Rough figures, taken from calculations and perturbed at random

Formula, Space group, System, Theory, Remark, Result
monoclinic HfO2, P21/c, nearest-neighbor pair of a H_i interstitial and a vacancy on the Hf site, approximate HSE06, the host may rearrange around v_Hf–H_i(-5); v_Hf–H_i(-5) may not be converged, thermodynamic -3/-5 level above the valence band 5.23 eV
HfZrO4, Pc, "N on the O site beside a F_O substitution, an ordered alloy", approximate HSE06, -, position of the +2/0 level above the VBM 1.25 eV
bixbyite Sc2O3, -, 1NN complex of Zr occupying one Sc site with a vacancy left by a missing O atom, approximate HSE06, -, transition level above valence band (-1/-2) 5.31 eV
bixbyite In2O3, -, Sn replacing an In atom next to a missing In atom, approximate HSE06, the host may rearrange around Sn_In–v_In(+1), E(+1/-2) − E_VBM 2.09 eV
wurtzite ZnO, -, Sn on Zn's site next to a vacancy of Zn, approximate HSE06, -, energy of the +1/0 transition above the valence band top 0.58 eV
2H-WSe2, P63/mmc, N_Se substitution next to a Ta_W substitution, approximate HSE06, -, energy of the 0/-1 transition above the valence band top 0.28 eV
monoclinic ZrO2, -, single H interstitial directly beside Ta on the Zr sublattice, approximate HSE06, -, thermodynamic 0/-1 level above the valence band 4.93 eV
quartz-type GeO2, -, vacancy of O next to a vacancy of O, approximate HSE06, v_O–v_O(+4) may not be converged; v_O–v_O(+2) may not be converged, location of ε(+4/+2) above the valence band edge 2.25 eV